Predictions of a model fitted to DFT (not first-principles results)

When (Y2O3)0.363(Al2O3)0.221(Ta2O5)0.186(SiO2)0.23 glass is calculated with an ML model of a learned potential, the dens. is 5.13 g/cm³.
We ran ML-r²SCAN with HSE06 band edges on a film of Co2Si on Si(001) (remark: this method failed a lab check) and found that its n-SBH is 0.59 eV.
We ran ML-HSE06 on TiScTe (P4/nmm, no. 129) and found that its estimated E_gap is 0.00 eV.
We ran ML-r²SCAN on the interface between largely disordered PtTi and a-Al2O3 (remark: a learned potential made the glass) and found that its unrelaxed W_sep is 3.52 J/m^2.
When Fr2ReBr4F2 (C2/m, no. 12) is calculated with ML-HSE06, the estimated E_gap is 2.98 eV.
When (SiO2)0.627(Al2O3)0.307(MgO)0.065 glass is calculated with ML-r²SCAN+rVV10 (remark: a learned potential made the glass), the elastic modulus is 94 GPa.
We ran ML-r²SCAN+rVV10 on La4FeNi2C5 (C2/m, no. 12) and found that its shear modulus μ is 35.3 GPa.
We ran an ML model of the study of a defect (r²SCAN, against HSE06's band edges) on H at an interstitial site (H_{i}) in MgSiAsP (I212121, no. 24) (remark: further charges may be stable) and found that its E_form (mid-gap Fermi level, growth conditions favoring the defect) is 1.40 eV.